Estimates for ideal, clean interfaces

ML-predicted r2SCAN+rVV10 run on cubic TbHg(110)/cubic ZrMo2(100) interface finished: work of separation per unit area = 3.12 J/m^2